These calculated values have been blurred a little, so none is exact.

At the approximate r²SCAN level, the (-/2-) level relative to the valence band maximum for a Vac(Si) center in beta-Si3N4 (remark: v_Si can rearrange into a lower defect) is 0.83 eV.
What does approximate HSE06 give for the migration energy (E_m) parallel to [0 0 1] of Zr migration by the interstitial mechanism in Al2O3 (R-3c, corundum, charge +2)? about 2.84 eV.
The lowest energy found at a separation of 4.98 Å relative to the nearest-neighbor pair (charge state +3) for the Si(In)-Vac(O) complex in c-In2O3, according to approximate r²SCAN, is 0.35 eV.
In approximate r²SCAN, the metastable (5+/4+) level relative to the valence band maximum associated with the C(O)-Mo(In) complex in bixbyite In2O3 (remark: a level of C_O–Mo_In may be missing) is about 0.02 eV.
